Approximate values from a learned model for materials that may not exist (not first-principles results)

## ScDyLa₂Se₂O₄ (space group P-1)
ML-DFT-r2SCAN results
optical dielectric constant: 5.61

## Fm-3m AgCl(100) on P-3m1 PtSe₂(0001)
ML-r2SCAN+rVV10 results
remark: this method failed a lab check
W_sep: 0.51 J m⁻²